Machine-learning estimates, not calculations

Lu on Al's site next to interstitial Mn in wurtzite AlN (space group P63mc) was studied in ML-DFT-HSE06, where its pairing energy (Lu(Al) (q = 0) + Mn(i) (q = -1) -> (Lu(Al)-Mn(i)) (q = -1), > 0 is attractive) equals 0.63 eV.